Rough figures, taken from calculations and perturbed at random.

If approximate r2SCAN+rVV10 with HSE06 band edges is used for WSTe on GaSe, the resulting conduction-band offset (top layer minus the bottom layer) is about 0.55 eV.
Q: What is the approximate HSE06 pair binding energy (neutral pair from neutral constituents, positive means attraction) for the (Al_{Ge}–P_{Ge}) defect complex in alpha-quartz germanium(IV) oxide (P3121, No. 152)? A: 5.10 eV.
Property: pair binding energy (neutral pair from neutral constituents, positive means attraction); system: the (Na_{Cd}–H_{i}) defect complex in cadmium(II) telluride (CdTe); approximate HSE06 value: 2.4 eV.
According to approximate r2SCAN, the energy to move the impurity from the Si0.25Ge0.75 interior to the germanium interior for the Cu interstitial at the interface between the Ge layer and the underlying Si0.25Ge0.75(001) (sheet concentration of 1.59×10¹⁴ atoms/cm²) (remark: another sort of site lies lower; the alloy is an ordered stand-in) equals about 0.2 eV.
Note on an O_{i} center in cubic diindium trioxide: (+/0) CTL above the VBM with approximate HSE06 is 0.67 eV.
The approximate r2SCAN+rVV10 value of the work of separation W_sep for an AlSb(110) [F-43m]/Ag3AsS3(11-20) [R3c] stack is about 0.9 J m⁻².
Our approximate r2SCAN estimate of the GB segregation energy E_seg per defect for the Ru (10-13) GB + 2 S (interstitial, sites 1 and 3) is -1.67 eV.
